Estimated by a model fitted to DFT

{"formula": "2H-WS₂", "sg": "P6₃/mmc, hexagonal", "case": "B–O complex (B_W–O_S)", "xc": "surrogate HSE06", "remark": "shallow levels aren't counted", "(0/-) CTL above the VBM [eV]": 0.19}
{"formula": "InGaZnO4", "sg": "P2/m", "case": "Fe on Zn's site next to Se on O's site, an ordered alloy", "xc": "estimated HSE06", "remark": "shallow levels aren't counted", "(2+/+) CTL above the VBM [eV]": 0.72}